Machine-learning estimates, not calculations

Q: What does estimated r²SCAN+rVV10 give for P4/mbm YB4(001) on P63/mmc K3As(0001) (remark: this method failed a lab check: work of separation)?
A: The work of interfacial separation is 2.16 J m-2.

Q: What does estimated r²SCAN+rVV10 give for cobalt monosilicide (110) on a potassium bismuthide (0001) substrate (remark: this method failed a lab check: work of separation)?
A: The work of interfacial separation is 0.91 J m-2.

Q: What does estimated r²SCAN+rVV10 give for actinium(111) on an erbium(0001) substrate?
A: The work of interfacial separation is 1.87 J m-2.

Task: estimate the estimated r²SCAN+rVV10 result for ruthenium aluminide (100) on a Zr$_{3}$AlN(001) substrate.
Answer: work of interfacial separation 5.61 J m-2

Task: estimate the estimated r²SCAN+rVV10 result for Im-3m Na(110) on Pm-3m LaPd3(100).
Answer: work of interfacial separation 1.69 J m-2

Q: What does estimated r²SCAN+rVV10 give for cobalt distannide (100) on a rubidium bromide (110) substrate (remark: this method failed a lab check: work of separation)?
A: The work of interfacial separation is 0.31 J m-2.

Task: estimate the estimated r²SCAN+rVV10 result for niobium-tin(100) on a PbBi$_{2}$S$_{4}$(001) substrate (remark: this method failed a lab check: work of separation).
Answer: work of interfacial separation 2.33 J m-2

Q: What does estimated r²SCAN+rVV10 give for titanium(0001) on a Ta$_{2}$Ni(110) substrate?
A: The work of interfacial separation is 5.51 J m-2.